| formula | symmetry | case | method | remark | result |
|---|---|---|---|---|---|
| ErS/AlN (10-10) Schottky junction | - | - | ML-r2SCAN with HSE06 band edges | this method failed a lab check; 4f levels left out | n-type Schottky barrier 2.18 eV |
| Th7Sb6F10 | P-3m1 | - | ML-r2SCAN | - | effective mass of electrons 0.80 m₀ |
| amorphous Mg$_{0.93}$La$_{0.07}$O$_x$N$_y$ (N/(N+O) = 0.3) | - | - | ML-r2SCAN | a learned potential made the glass | energy of formation -2.05 eV atom⁻¹ |
| WNiSrBaO₆ | P4/nmm | - | ML-r2SCAN | - | effective mass of electrons 2.46 m₀ |
| tetragonal BrLaO | P4/nmm | - | ML-r2SCAN+rVV10 | without LO-TO splitting | maximum zone-center phonon frequency (no LO-TO splitting) 462 1/cm |
| trigonal LuO$_4$W | P321 | - | ML-HSE06, on the structure from r2SCANh | - | ε$_∞$ (HSE06) 5.01 |
| KYTe2 | P63/mmc | (10-10) surface, from the bulk band edges | ML-r2SCAN+rVV10 | - | ionization potential 4.49 eV |
| KCaBiCl6 | P-31c | - | ML-r2SCAN+rVV10 | - | formation enthalpy -2.00 eV atom⁻¹ |